compound, method, remark, band offset VBM(first layer) − VBM(second layer) [eV]
"junction between AlAs₀.₁₈₇₅P₀.₈₁₂₅ and In₀.₁₈₇₅Al₀.₀₆₂₅Ga₀.₇₅As₀.₈₁₂₅P₀.₁₈₇₅, pseudomorphic on GaAs(001)", ML-HSE06 with spin–orbit coupling, this method failed a lab check, -0.8
"junction between Al₀.₁₂₅Ga₀.₈₇₅Sb and In₀.₁₂₅Al₀.₈₇₅As₀.₁₈₇₅Sb₀.₈₁₂₅, pseudomorphic on GaAs₀.₃₁₂₅Sb₀.₆₈₇₅(110)", ML-HSE06 with spin–orbit coupling, this method failed a lab check, 0.4